Ho3Co4In4 (space group Immm), (011) surface by ML-r2SCAN meta-GGA => surface energy 1.23 J/m2
Sr3Cu6Ir2O14 (space group Cmm2), (110) surface by ML-r2SCAN meta-GGA => surface energy 1.00 J/m2